If I recall correctly, Bi2Ni has an ML-estimated indentation hardness of 1.40 GPa.
Mg0.36Zn0.64S is characterized by a room-temperature ML-estimated nanoindentation hardness of 3.14 GPa.
Among its properties, Mg2Sn11 has an ML-estimated indentation hardness of 0.53 GPa.